A fitted model's guesses for materials that may not exist

Ba5CaSb4 in C2/m | ML-r2SCAN+rVV10 shifted to the HSE06 gap | predicted absorption threshold measured from the band-gap energy 0.488 eV
Cd2TiO4 in P4322 | ML-r2SCAN shifted to the HSE06 gap | predicted absorption threshold measured from the band-gap energy 0.322 eV
Ca5Te4Se in I4/mmm | ML-r2SCAN+rVV10 shifted to the HSE06 gap | predicted absorption threshold measured from the band-gap energy 1.010 eV
CsMgInCl6 in P-31c | ML-r2SCAN+rVV10 shifted to the HSE06 gap | predicted absorption threshold measured from the band-gap energy 0.081 eV
KSr2Mg2O2F5 in I4/mmm | ML-r2SCAN+rVV10 shifted to the HSE06 gap | predicted absorption threshold measured from the band-gap energy 0.739 eV
Be2HfF8 in I4_1/acd | ML-r2SCAN shifted to the HSE06 gap | predicted absorption threshold measured from the band-gap energy 0.135 eV
K5NCl2 in R-3m | ML-r2SCAN shifted to the HSE06 gap | predicted absorption threshold measured from the band-gap energy 0.160 eV
KCoVCl6 in C2 | ML-r2SCAN+U+rVV10 shifted to the HSE06 gap | predicted absorption threshold measured from the band-gap energy 0.113 eV
Ca2NbSbO6 in C2/m | ML-r2SCAN+U shifted to the HSE06 gap | predicted absorption threshold measured from the band-gap energy 0.456 eV
SrAcBSe2S2 in P21/m | ML-r2SCAN shifted to the HSE06 gap | predicted absorption threshold measured from the band-gap energy 0.781 eV
GaInNb3Cl9 in C2/c | ML-r2SCAN shifted to the HSE06 gap | predicted absorption threshold measured from the band-gap energy 0.064 eV
Ba(OH)2 in Pnma | ML-r2SCAN shifted to the HSE06 gap | predicted absorption threshold measured from the band-gap energy 0.133 eV